All results below come from a machine-learned surrogate that estimates what the named method would give; none is a calculation or measurement. Some random noise has been added.

Next is germanium containing interstitial Au attached to the vacancy-dopant cluster Se4V, where estimated HSE06 puts the capture energy (drop in energy on adding one neutral interstitial to the neutral cluster) at about 2.10 eV.
Method: estimated HSE06; property: interstitial-to-cluster binding energy; structure: the defect in silicon made by adding the Li interstitial to a monovacancy with three C substituted in its first shell (remark: all defects neutral); value: about 2.99 eV.
The entry for vanadium on a host lattice site next to substitutional Al in Si (remark: all defects neutral) records the estimated HSE06 defect-pair binding energy as 0.6 eV.
The work of separation (relaxed, with the impurity staying on whichever surface gives the lower energy) that estimated r2SCAN assigns to the interface between CuAu(101) and V2C(110) (ζ-Fe2N structure) containing N at an areal density of 9.6 nm^-2 (remark: not checked against measurements) is 1.0 J/m2.
Estimated HSE06 total binding energy (fully separated minus clustered, neutral charge states throughout) for a vacancy whose nearest neighbours include one Mg and two Se in germanium: 6.0 eV.
Here the interfacial work of separation (both surfaces relaxed, impurity retained by the one that binds it more strongly) for a film of Ru(0001) on Ni2B(101) (CuAl2 structure) with Cl at a coverage of 0.85 ML at the interface (remark: not checked against measurements) is given by estimated r2SCAN as 1.75 J/m2.
When monoclinic HfO2 with an extra Zr atom between lattice sites sitting right next to the P_O substitutional defect (remark: all defects neutral) is treated with estimated HSE06, the defect-defect binding energy is 4.24 eV.
With the estimated HSE06 functional, the binding energy (energy released when two neutral defects form a neutral pair) for the Al-on-Ge substitution immediately neighbouring one Y atom in place of a host Si atom in SiGe, ordered as zinc blende (the real alloy is random) works out to about 1.19 eV.
Result for a single Pt interstitial as a nearest neighbour of one H atom in place of a host Ge atom in Ge, estimated HSE06 level, defect-pair binding energy (all species neutral, positive for attraction): about 2.8 eV.
Estimated HSE06 | Mo at an interstitial site trapped at the V_Zn defect in ZnS (F-43m) (remark: all defects neutral) | pair binding energy | 5.7 eV
This section concerns an overlayer of Al(111) on Ti-ended aluminium diboride-type TiB2(0001) with a sheet density of 9.0e14 O atoms per cm² at the buried interface (remark: this method has passed no lab check, and failed one on pairs that react), whose film-substrate work of separation (including relaxation, with the impurity remaining on the surface where it is more stable) in estimated r2SCAN+rVV10 is about 2.3 J/m².
Question: For a film of Sc(0001) on Ta-ended Ta2B(001) (CuAl2 structure) with 8.5e14 Cl atoms per square centimetre at the interface (remark: this method has passed no lab check, and failed one on pairs that react), what is the relaxed separation work in estimated r2SCAN+rVV10? Answer: 0.8 J/m2.
In the estimated HSE06 description of the nearest-neighbour configuration of Ta at an interstitial site and H on the O sublattice in α-Al2O3, the defect binding energy (pair and separate parts all uncharged, positive means bound) is about 2.6 eV.
The estimated r2SCAN functional places the segregation energy (minimum dopant energy over interface sites minus its energy within the semiconductor) for the P_Si substitutional defect at the plane of contact between PtGa2 and SiGe(110) (remark: an idealized interface) at -1.1 eV.
Based on estimated r2SCAN, the relaxed adhesion energy (work per area to split the interface, minimized over which surface keeps the impurity) for an interface holding 8.1e14 S atoms per square centimetre between Ag(001) and TaSi2(0001) (C40 structure) (remark: not checked against measurements) is estimated at about 0.64 J/m².
